Values estimated by a neural network (not simulated directly):

In0.625Al0.375As0.9375P0.0625/Zn0.875Hg0.125S, pseudomorphic on Cd0.875Mg0.125S(001)
functional: ML-HSE06 with spin–orbit coupling
remark: this method failed a lab check
band offset CBM(Hg0.125Zn0.875S) − CBM(In0.625Al0.375As0.9375P0.0625): -0.02 eV

cadmium selenide/Cd0.4375Hg0.5625Se, pseudomorphic on GaAs(001)
functional: ML-HSE06 with spin–orbit coupling
remark: this method failed a lab check
band offset CBM(Hg0.5625Cd0.4375Se) − CBM(CdSe): -0.65 eV

ZnSe0.6875S0.3125/ZnSe0.4375S0.5625, pseudomorphic on GaAs(001)
functional: ML-HSE06 with spin–orbit coupling
remark: this method failed a lab check
band offset CBM(ZnS0.5625Se0.4375) − CBM(ZnS0.3125Se0.6875): 0.07 eV

In0.0625Al0.9375As0.25Sb0.75/Al0.125Ga0.875As0.1875Sb0.8125 on GaSb(001)
functional: ML-HSE06 with spin–orbit coupling
remark: this method failed a lab check
band offset CBM(Al0.125Ga0.875As0.1875Sb0.8125) − CBM(In0.0625Al0.9375As0.25Sb0.75): -0.46 eV

Ga0.6875In0.3125As/Sn0.0625Si0.9375, pseudomorphic on GaAs(110)
functional: ML-HSE06 with spin–orbit coupling
remark: this method failed a lab check
band offset CBM(Si0.9375Sn0.0625) − CBM(In0.3125Ga0.6875As): -0.10 eV

In0.0625Al0.9375As0.6875Sb0.3125/Hg0.0625Zn0.9375S0.125Te0.875 on Ge(110)
functional: ML-HSE06 with spin–orbit coupling
remark: this method failed a lab check
band offset CBM(Hg0.0625Zn0.9375S0.125Te0.875) − CBM(In0.0625Al0.9375As0.6875Sb0.3125): 0.32 eV

In0.3125Ga0.6875As0.9375P0.0625/In0.25Al0.75P on In0.125Ga0.875As(001)
functional: ML-HSE06 with spin–orbit coupling
remark: this method failed a lab check
band offset CBM(In0.25Al0.75P) − CBM(In0.3125Ga0.6875As0.9375P0.0625): 0.23 eV

AlSb0.125P0.875/GaAs0.1875P0.5Sb0.3125, pseudomorphic on GaAs(110)
functional: ML-HSE06 with spin–orbit coupling
remark: this method failed a lab check
band offset CBM(GaAs0.1875P0.5Sb0.3125) − CBM(AlP0.875Sb0.125): 0.49 eV